Estimated by a model fitted to DFT

{"formula": "o-hafnium(IV) oxide", "sg": "#29", "case": "hafnium-site beryllium neighboring oxygen-site phosphorus", "xc": "ML-predicted HSE06", "remark": "shallow levels aren't counted", "E(1-/3-) - E_VBM [eV]": 3.37}
{"formula": "α-aluminum(III) oxide", "sg": "#167", "case": "aluminum-site hafnium neighboring aluminum-site tantalum", "xc": "ML-estimated HSE06", "remark": "shallow levels aren't counted", "E(3+/2+) - E_VBM [eV]": 3.98}
{"formula": "ordered Hf₀.₅Zr₀.₅O₂", "sg": "#7", "case": "zirconium-site barium neighboring hafnium-site titanium, ordered alloy structure", "xc": "ML-HSE06", "remark": "shallow levels aren't counted", "E(3-/4-) - E_VBM [eV]": 5.46}
{"formula": "beta-gallium sesquioxide", "sg": "#12", "case": "gallium-site boron neighboring gallium-site zirconium", "xc": "ML-HSE06", "remark": "shallow levels aren't counted", "E(2+/1+) - E_VBM [eV]": 0.29}
{"formula": "3C-SiC", "sg": "F-43m", "case": "Be on Si's site next to Sc on C's site", "xc": "ML-estimated HSE06", "remark": "shallow levels aren't counted", "E(2+/1+) - E_VBM [eV]": 0.26}
{"formula": "gallium mononitride", "case": "gallium-site iron neighboring nitrogen-site silicon", "xc": "ML-estimated HSE06", "remark": "shallow levels aren't counted", "E(3+/2+) - E_VBM [eV]": 0.38}
{"formula": "monoclinic zirconium(IV) oxide", "sg": "#14", "case": "zirconium-site barium neighboring the nickel interstitial", "xc": "ML-HSE06", "remark": "shallow levels aren't counted", "E(2+/1+) - E_VBM [eV]": 1.11}